* Au2Pb3CoLu3 in Pm, neutral V_{Pb}, at the Pb-rich extreme: ML-PBEsol formation enthalpy 1.7 eV